crystal; space group; system; theory; remark; (+/0) CTL below the CBM [eV]
ZnCN2; Pna21; V on Zn's site; ML-r2SCAN with HSE06 band edges; further charges may be stable; 2.3
NASICON-type SrZr4(PO4)6; -; Nb_Zr; ML-r2SCAN with HSE06 band edges; further charges may be stable; 2.5
CaLuAgTe3; P21/m; La_Ag; ML-r2SCAN+rVV10 with HSE06 band edges; further charges may be stable; 0.1
SnB6Se8; P-3m1; Ni_Sn; ML-r2SCAN+rVV10 with HSE06 band edges; further charges may be stable; 1.9
HgZn3Te4; Pmn21; La_Zn; ML-DFT-HSE06; further charges may be stable; 0.1
Mg2P2Se6; R-3; F_Se; ML-DD-RSH-CAM; further charges may be stable; 2.6
FrMgVO4; Pnma; Fr on Mg's site; ML-DFT-HSE06; further charges may be stable; 4.1
SrMgAsF; P1; V_As; ML-DD-RSH-CAM; further charges may be stable; 0.4
Bi2TeS2; R3m; tellurium-site vanadium; ML-r2SCAN with HSE06 band edges; further charges may be stable; 0.7
Ga2O3; R-3c; Sn_Ga; ML-DFT-HSE06; further charges may be stable; 0.0
Na2Mg2Zn2SnS3O4; I-4; Mg on Sn's site; ML-DFT-HSE06; further charges may be stable; 2.5
Al2Mo3O12; Pbcn; F on O's site; ML-DFT-HSE06; further charges may be stable; 1.6
Cu3In2GaSe6; C2; Mg on Cu's site; ML-r2SCAN with HSE06 band edges; further charges may be stable; 0.0
perovskite NdScO3; -; Nd_Sc; ML-r2SCAN with HSE06 band edges; "further charges may be stable; 4f levels left out"; 5.5
Zn4P6N12S; I-43m; F_S; ML-DFT-HSE06; further charges may be stable; 2.3
B1 BeO; -; O_i; ML-DFT-HSE06; further charges may be stable; 7.8
WMoSe4; Cmm2; Nb_Mo; ML-r2SCAN+rVV10 with HSE06 band edges; further charges may be stable; 1.6
Ba4Nb2O9; P63/m; Ru_O; ML-r2SCAN with HSE06 band edges; further charges may be stable; 2.2
AlInAg2Te3S; C2; F_Te; ML-DFT-HSE06; further charges may be stable; 0.5
SnV16Si7O56; R-3; P on Si's site; ML-r2SCAN with HSE06 band edges; further charges may be stable; 0.9
PdSeO4; C2/c; Cl_O; ML-r2SCAN with HSE06 band edges; further charges may be stable; 2.8
BiIn3S4; Cc; Sn_In; ML-DFT-HSE06; further charges may be stable; 0.0
BaHfN2; P4/nmm; P on N's site; ML-r2SCAN with HSE06 band edges; further charges may be stable; 1.8